# Machine-learning estimates for possibly hypothetical materials (not calculations)

Na₃Li₃Mg₂ZnAu (I4mm, #107)
functional: ML-r2SCAN
average linear thermal expansion coefficient at room temperature: 32.2 ppm/K

Hf₅Sb₂Pt (P6₃/mmc, #194)
functional: ML-r²SCAN, quasi-harmonic to first order
α_V/3 at room temperature (r2SCAN): 9.0 ppm/K

Zr₉Ti₄Co₃Te₄Pt₁₂ (Im-3m, #229)
functional: ML-r²SCAN, quasi-harmonic to first order
α_V/3 at room temperature (r2SCAN): 9.0 ppm/K

Ge₃As₄ (F23, #196)
functional: ML-r2SCAN
average linear thermal expansion coefficient at room temperature: 8.5 ppm/K

NaLiTi₃O₇ (Fmmm, #69)
functional: ML-r2SCAN
average linear thermal expansion coefficient at room temperature: 11.8 ppm/K

Tm₃Y₂Pt₄ (P2₁/c, #14)
functional: ML-r2SCAN
average linear thermal expansion coefficient at room temperature: 11.1 ppm/K

Bi₈Se (P-3m1, #164)
functional: ML-r²SCAN+rVV10
average linear thermal expansion coefficient at room temperature: 13.5 ppm/K

Ca₃Rh₂Cu (P4/mmm, #123)
functional: ML-r²SCAN, quasi-harmonic to first order
α_V/3 at room temperature (r2SCAN): 15.1 ppm/K

C₁₆H₂₂O₂ (P-1, #2)
functional: ML-r²SCAN, quasi-harmonic to first order
α_V/3 at room temperature (r2SCAN): 24.2 ppm/K

Ti₃Be₃O (Fd-3m, #227)
functional: ML-r2SCAN
average linear thermal expansion coefficient at room temperature: 8.1 ppm/K

Zr₂Ru₅SiB₂ (P4/mbm, #127)
functional: ML-r²SCAN, quasi-harmonic to first order
α_V/3 at room temperature (r2SCAN): 7.0 ppm/K

In2Si (P-62m)
functional: ML-r²SCAN, quasi-harmonic to first order
α_V/3 at room temperature (r2SCAN): 21.2 ppm/K

YMnAlS₄ (Imma, #74)
functional: ML-r²SCAN+rVV10
average linear thermal expansion coefficient at room temperature: 8.5 ppm/K

TiMn₄Al₄Sn₃ (P-6m2, #187)
functional: ML-r²SCAN, quasi-harmonic to first order
α_V/3 at room temperature (r2SCAN): 16.8 ppm/K

NiHfTe₂ (P-3m1, #164)
functional: ML-r²SCAN, quasi-harmonic to first order
α_V/3 at room temperature (r2SCAN): 15.1 ppm/K

Mn₆V₂₆ZnAg (P4/mmm, #123)
functional: ML-r²SCAN, quasi-harmonic to first order
α_V/3 at room temperature (r2SCAN): 9.8 ppm/K

La₂In₂Ge₃ (C2/m, #12)
functional: ML-r²SCAN, quasi-harmonic to first order
α_V/3 at room temperature (r2SCAN): 13.2 ppm/K

Sc₂Ni₂Ir₄B (I4/mmm, #139)
functional: ML-r²SCAN, quasi-harmonic to first order
α_V/3 at room temperature (r2SCAN): 7.9 ppm/K

Rh₃Ir₄Al (P321, #150)
functional: ML-r²SCAN, quasi-harmonic to first order
α_V/3 at room temperature (r2SCAN): 7.5 ppm/K

PdGe2 (Fddd)
functional: ML-r2SCAN
average linear thermal expansion coefficient at room temperature: 16.9 ppm/K

Be₂AlO₂N (P-1, #2)
functional: ML-r²SCAN, quasi-harmonic to first order
α_V/3 at room temperature (r2SCAN): 4.7 ppm/K

ThCo₄O₈ (C2/c, #15)
functional: ML-r²SCAN, quasi-harmonic to first order
α_V/3 at room temperature (r2SCAN): 4.8 ppm/K

YTi₆BiSb₂ (P-3, #147)
functional: ML-r²SCAN, quasi-harmonic to first order
α_V/3 at room temperature (r2SCAN): 10.2 ppm/K

Ca₂Ir₅B₄ (Fmmm, #69)
functional: ML-r2SCAN
average linear thermal expansion coefficient at room temperature: 7.1 ppm/K